a largely disordered Pb3Ti/a-Al2O3 gate stack was studied in ML-r2SCAN (remark: a learned potential made the glass; this method failed a lab check), where its effective work function (EWF) equals 3.91 eV. a largely disordered MgRu/a-ZrO2 gate stack was studied in ML-r2SCAN (remark: a learned potential made the glass; this method failed a lab check), where its effective work function (EWF) equals 3.69 eV. a crystalline NiW/a-HfO2 gate stack, with 4.5 O/nm² at the interface was studied in ML-r2SCAN (remark: a learned potential made the glass; this method failed a lab check), where its effective work function (EWF) equals 4.56 eV. a crystalline Ta3V/a-Al2O3 gate stack was studied in ML-r2SCAN (remark: a learned potential made the glass; this method failed a lab check), where its effective work function (EWF) equals 3.97 eV. a crystalline Zr3TaC4/a-ZrO2 gate stack was studied in ML-r2SCAN (remark: a learned potential made the glass; this method failed a lab check), where its effective work function (EWF) equals 4.08 eV. Within ML-r2SCAN, a CrPt/a-HfO2 gate stack, with 7 O/nm² at the interface (remark: a learned potential made the glass; this method failed a lab check) is found to have an effective work function (EWF) of 5.28 eV. a NiTa/a-Al2O3 gate stack, with 4.5 O/nm² at the interface was studied in ML-r2SCAN (remark: a learned potential made the glass; this method failed a lab check), where its effective work function (EWF) equals 4.34 eV. Within ML-r2SCAN, AlSb on amorphous SiO2 (remark: a learned potential made the glass; this method failed a lab check) is found to have an effective work function (EWF) of 3.83 eV. Within ML-r2SCAN, a crystalline NbTaC2/a-SiO2 gate stack (remark: a learned potential made the glass; this method failed a lab check) is found to have an effective work function (EWF) of 4.00 eV. Within ML-r2SCAN, an IrRe/a-HfO2 gate stack (remark: a learned potential made the glass; this method failed a lab check) is found to have an effective work function (EWF) of 4.47 eV. Within ML-r2SCAN, Be3Nb on amorphous HfO2 with 2 O/nm² between them (remark: a learned potential made the glass; this method failed a lab check) is found to have an effective work function (EWF) of 3.72 eV. Within ML-r2SCAN, a crystalline ZrC/a-HfSiO4 gate stack, with 4.5 O/nm² at the interface (remark: a learned potential made the glass; this method failed a lab check) is found to have an effective work function (EWF) of 3.85 eV. a crystalline TiC/a-SiO2 gate stack was studied in ML-r2SCAN (remark: a learned potential made the glass; this method failed a lab check), where its effective work function (EWF) equals 4.65 eV. AlV on amorphous SiO2 was studied in ML-r2SCAN (remark: a learned potential made the glass; this method failed a lab check), where its effective work function (EWF) equals 3.98 eV. a crystalline RuTa/a-HfSiO4 gate stack, with 7 O/nm² at the interface was studied in ML-r2SCAN (remark: a learned potential made the glass; this method failed a lab check), where its effective work function (EWF) equals 4.90 eV. a largely disordered Y3Rh/a-HfSiO4 gate stack was studied in ML-r2SCAN (remark: a learned potential made the glass; this method failed a lab check), where its effective work function (EWF) equals 3.66 eV. Within ML-r2SCAN, a crystalline W3MoN4/a-HfO2 gate stack, with 4.5 O/nm² at the interface (remark: a learned potential made the glass; this method failed a lab check) is found to have an effective work function (EWF) of 4.87 eV. an OsTc/a-Al2O3 gate stack was studied in ML-r2SCAN (remark: a learned potential made the glass; this method failed a lab check), where its effective work function (EWF) equals 4.38 eV. Within ML-r2SCAN, a Pt3Hf/a-Al2O3 gate stack, with 7 O/nm² at the interface (remark: a learned potential made the glass; this method failed a lab check) is found to have an effective work function (EWF) of 5.77 eV. Within ML-r2SCAN, a NbZn/a-SiO2 gate stack (remark: a learned potential made the glass; this method failed a lab check) is found to have an effective work function (EWF) of 4.01 eV. a Ga3Mg/a-HfSiO4 gate stack was studied in ML-r2SCAN (remark: a learned potential made the glass; this method failed a lab check), where its effective work function (EWF) equals 3.82 eV. a Lu3Sn/a-HfO2 gate stack was studied in ML-r2SCAN (remark: a learned potential made the glass; this method failed a lab check), where its effective work function (EWF) equals 3.29 eV. a Mo3Zn/a-SiO2 gate stack was studied in ML-r2SCAN (remark: a learned potential made the glass; this method failed a lab check), where its effective work function (EWF) equals 4.03 eV. Within ML-r2SCAN, a crystalline MoTiN2/a-Al2O3 gate stack, with 7 O/nm² at the interface (remark: a learned potential made the glass; this method failed a lab check) is found to have an effective work function (EWF) of 6.16 eV.